# Values estimated by a neural network (not calculations)

CaNdTa₂AgO₈ (P2/m); ML-r2SCANh (remark: without LO-TO splitting); ω_max(Γ) 873 cm⁻¹
Pt₅AuGe (platinum gold germanide) (P4/mmm), (001) surface; ML-r²SCAN; electron work function 5.3 eV
InP/In₀.₃₇₅Ga₀.₆₂₅As₀.₀₆₂₅Sb₀.₉₃₇₅ heterostructure, (001) orientation, at the in-plane lattice constant of InP; ML-HSE06+SOC (remark: this method failed a lab check); band offset CBM(second layer) − CBM(first layer) 0.3 eV
Ti₄AlCN₂ (I4/m); ML-r²SCAN; plasma energy 3.2 eV
K₂Pa₃Sb₂AsO₁₆ (I4/m); ML-r²SCAN; average electron effective mass 9 m₀
TlGe₂Te₄ (R-3m); ML-r2SCAN+rVV10; B0 32 GPa
KₓNa₁₋ₓTaO₃ (x = 0.5)/SrHfₓSn₁₋ₓO₃ (x = 0.75) heterostructure, (001) orientation, at the in-plane lattice constant of KNbO₃; an ML model of a dielectric-dependent hybrid+SOC (remark: this method failed a lab check); band offset CBM(second layer) − CBM(first layer) 2.6 eV
Ni₆GeO₈ (Fm-3m); ML-r2SCAN+U; B0 188 GPa